Surrogate-model predictions

At the ML-HSE06 level, Na on Ga's site next to interstitial Fe in β-Ga2O3 shows a binding energy with the Fermi level at mid-gap of 2.21 eV.
According to ML-HSE06, a nearest-neighbor pair of a Fe_i interstitial and an yttrium atom occupying a silicon site in hafnon (HfSiO4) has a binding energy evaluated at the conduction band's bottom of -0.29 eV.
According to surrogate r2SCAN, P substituting N and migrating via a N vacancy [-1] in β-Si3N4 has a diffusion barrier of 4.89 eV.
At the estimated r2SCAN level, Mn on Hf moving with a neighbouring V_Hf carrying total charge -4 in monoclinic HfO2 shows an activation energy for migration of 2.82 eV.
According to ML-estimated HSE06, one P atom in place of a host O atom in the first coordination shell of Hf occupying one Zr site in m-ZrO2 has a binding energy (positive if they attract) (Hf_Zr(0) + P_O(-1) → Hf_Zr–P_O(-1)) of 0 eV.
According to ML-HSE06, a complex of a K atom at an interstitial site and a Li_i interstitial in silicon has a binding energy for E_F pinned at the conduction band's bottom of -0.27 eV.
According to ML-HSE06, Au on interstitial sites in the 0 charge state in α-quartz SiO2 has a diffusion barrier of 0.32 eV.
According to ML-estimated HSE06, the first-neighbour pair formed by an extra Li atom between lattice sites and the Sb-on-Ge substitution in diamond-cubic Ge (Fd-3m) has a binding energy (positive if they attract) (Sb_Ge(+1) + Li_i(+1) + 2 e⁻ → Sb_Ge–Li_i(0)) of -0.08 eV.
According to estimated HSE06, the Ag_C-C_i pair in 4H-SiC (P63mc) has a binding energy of the neutral pair of 3.33 eV.
According to ML-HSE06, one S atom in place of a host O atom and Sn occupying one In site side by side in bixbyite In2O3 has a binding energy (positive if they attract) (Fermi level at mid-gap) of -0.5 eV.
According to surrogate HSE06, the 1NN complex of one As atom in place of a host N atom with the Ga-on-Al substitution in wurtzite AlN (P63mc) has a complex binding energy, As_N(0) + Ga_Al(0) → As_N–Ga_Al(0) of 0.14 eV.
At the ML-estimated HSE06 level, Li on the B site next to substitutional Se on the N sublattice in cubic BN shows a binding energy evaluated at mid-gap of 2.03 eV.
At the ML-estimated HSE06 level, a Ca_Al substitution next to a Sn atom occupying an Al site in alpha-Al2O3 (R-3c) shows a binding energy (positive if they attract) (Ca_Al(-1) + Sn_Al(-1) → Ca_Al–Sn_Al(-2)) of -0.17 eV.
According to ML-estimated HSE06, a nearest-neighbor pair of interstitial H and Ti in place of one Al atom in zinc-blende AlAs has a defect-pair binding energy for Ti_Al(+1) + H_i(-1) → Ti_Al–H_i(0) of 0.94 eV.
At the ML-HSE06 level, the nearest-neighbour pair of substitutional Sc on the Y site and an extra H atom between lattice sites in cubic Y2O3 (Ia-3) (remark: shallow levels aren't counted) shows a ε(+2/+1) − E_V of 0.31 eV.
According to estimated HSE06, Fe on the Zn site beside As replacing a Se atom in zinc-blende ZnSe (remark: shallow levels aren't counted) has a transition level above valence band (0/-1) of 0.89 eV.
According to estimated HSE06, Mg on Zr's site next to N on O's site in HfZrO4 (Pc) (an ordered alloy) (remark: shallow levels aren't counted) has a transition level above valence band (-1/-3) of 2.53 eV.
At the estimated HSE06 level, Al occupying one C site and an extra Cu atom between lattice sites side by side in diamond shows a reaction energy gain for Al_C(-1) + Cu_i(0) → Al_C–Cu_i(-1) of 0.4 eV.
At the ML-estimated HSE06 level, Re substituting for Si next to the Ge vacancy in zinc-blende SiGe (an ordered alloy) (remark: shallow levels aren't counted) shows a transition level above valence band (0/-1) of 0.37 eV.
According to surrogate HSE06, tantalum replacing a zinc atom paired with the zinc vacancy in zinc-blende ZnTe has a binding energy of the pair in charge state -1 of 0.72 eV.
At the surrogate HSE06 level, the Sn_Zn-H_i complex in InGaZnO4 (P2/m) (an ordered alloy) shows a binding energy (positive if they attract) (between neutral defects) of -0.11 eV.
At the ML-predicted HSE06 level, barium substituting for boron next to a Si_B substitution in cubic BAs (remark: shallow levels aren't counted) shows a transition level above valence band (+2/+1) of 0.27 eV.
At the surrogate HSE06 level, Ni hopping via vacancies in GaN (P63mc) (wurtzite, on Ga's site, paired with a vacancy of Ga, charge -2) shows a migration barrier of 2.34 eV.
At the surrogate HSE06 level, an extra, interstitial H atom next to a Ni_i interstitial in 2H-MoS2 (remark: shallow levels aren't counted) shows an energy of the +2/+1 transition below the conduction band bottom of 1.36 eV.
According to surrogate HSE06, Ga on La's site next to N on O's site in hexagonal La2O3 has a binding energy (positive if they attract) (Ga_La(-2) + N_O(-1) → Ga_La–N_O(-3)) of 0.07 eV.
At the surrogate r2SCAN level, Br migration by the interstitial mechanism in SnO2 (P42/mnm) (rutile, charge +1) shows an energy barrier for diffusion (excluding formation) of 0.49 eV.
At the surrogate DFT-HSE06 level, vanadium migration by the interstitial mechanism in InP (F-43m) (zinc-blende, charge +1) shows a migration barrier of 1.02 eV.
According to surrogate HSE06, interstitial Cu next to interstitial Na in wurtzite ZnO has a neutral binding energy of -0.27 eV.
At the ML-r²SCAN level, vanadium migration by the interstitial mechanism in GeO2 (P3121) (α-quartz, charge +3) shows a migration barrier of 0.9 eV.